Machine-learning estimates, not calculations

Formula	Method	Remark	Interfacial work of separation [J m-2]
Mo(100) (Im-3m)/ZrO2(101) (P42/nmc)	estimated r2SCAN+rVV10	this method failed a lab check: work of separation	2.37
Ni2B(101) (I4/mcm)/Pt2Si(101) (I4/mmm)	estimated r2SCAN+rVV10	-	3.18
Zr(0001) (P63/mmc)/TiRe(100) (Pm-3m)	estimated r2SCAN+rVV10	-	5.67
R-3m RbHoSe2(10-11) on R-3m Ba2NF(10-14)	estimated r2SCAN+rVV10	-	0.53
BaNbO3(110) (Pm-3m)/Ag2F(10-10) (P-3m1)	estimated r2SCAN+rVV10	-	2.68
MoB2(10-14) (R-3m)/LaGa2(10-11) (P6/mmm)	estimated r2SCAN+rVV10	-	2.6
Ni2Si(001) (Pnma)/NbIr3(111) (Pm-3m)	estimated r2SCAN+rVV10	-	4.55
ZrSi2(010) (Cmcm)/Nb3B4(001) (Immm)	estimated r2SCAN+rVV10	-	4.29
ThSe(100) (Fm-3m)/Cs2O(0001) (R-3m)	estimated r2SCAN+rVV10	this method failed a lab check: work of separation	0.23
VTc(111) (Pm-3m)/Ta2Ni(110) (I4/mcm)	estimated r2SCAN+rVV10	-	5.26
Pm-3m NbIr3(111) on I4/mmm K2HgO2(001)	estimated r2SCAN+rVV10	this method failed a lab check: work of separation	0.56
Mo(110) on MoSi2(001) (molybdenum disilicide structure)	estimated r2SCAN+rVV10	this method has passed no lab check, and failed one on pairs that react	4.68
Pm-3m MgPd(100) on P63mc ZnO(10-10)	estimated r2SCAN+rVV10	this method failed a lab check: work of separation	1.8
TaTe2(20-1) (C2/m)/Pd2Si(0001) (P-62m)	estimated r2SCAN+rVV10	-	1.27
BaO2(001) (I4/mmm)/SrUO4(01-12) (R-3m)	estimated r2SCAN+rVV10	-	0.58
I4/mcm Hf2Si(101) on Pnma BaH2(001)	estimated r2SCAN+rVV10	this method failed a lab check: work of separation	1.38
La(0001) (P63/mmc)/Li3P(10-10) (P63/mmc)	estimated r2SCAN+rVV10	this method failed a lab check: work of separation	0.95
Sr3SnO(110) (Pm-3m)/Au(110) (Fm-3m)	estimated r2SCAN+rVV10	-	2.12
MoSi2(001) (I4/mmm)/FeCo(110) (Pm-3m)	estimated r2SCAN+rVV10	-	4.4
Zr3Al3C5(0001) (P63/mmc)/ScAl3N4(010) (Cm) [wurtzite (11-20)]	estimated r2SCAN+rVV10	this method failed a lab check: work of separation	2.3
Co2B(101) (I4/mcm)/Nb2Se(100) (C2/m)	estimated r2SCAN+rVV10	-	3.12
GaSb(100) (F-43m)/KGa3(112) (I-4m2)	estimated r2SCAN+rVV10	-	1.17
Nb2GaC(10-10) (P63/mmc)/HfGeO4(112) (I41/a)	estimated r2SCAN+rVV10	this method failed a lab check: work of separation	2.08
Fe(110) (Im-3m)/MoN(10-10) (P63mc)	estimated r2SCAN+rVV10	-	4.2
Fd-3m ScNi2(100) on Fm-3m CsF(100)	estimated r2SCAN+rVV10	this method failed a lab check: work of separation	1.04
ThRh3(100) (Pm-3m)/SrO(100) (Fm-3m)	estimated r2SCAN+rVV10	this method failed a lab check: work of separation	1.47
Pm-3m NdHg(110) on Fm-3m ScB12(110)	estimated r2SCAN+rVV10	-	3.19
ZnSe(100) (F-43m)/SrZnF4(001) (I41/a)	estimated r2SCAN+rVV10	-	0.79
Ru5Si3(010) (Pbam)/ScGe2(010) (Cmcm)	estimated r2SCAN+rVV10	-	3.79
TiIr3(110) (Pm-3m)/VNi3(112) (I4/mmm)	estimated r2SCAN+rVV10	-	5
PtCoO2(01-12) (R-3m)/Ti3AlC(100) (Pm-3m)	estimated r2SCAN+rVV10	-	3.57
Hf2S(0001) (P63/mmc)/Ti3Ge(101) (I-4)	estimated r2SCAN+rVV10	-	3.47